Surrogate-model predictions

- P6222 TaGe2 (0001)/P6222 NbGe2 (0001) interface: ML-predicted r2SCAN+rVV10 work of separation 4.2 J/m²
- F-43m GaSb(110) on Fd-3m ZnRh2O4(110): ML-predicted r2SCAN+rVV10 work of separation 2.1 J/m²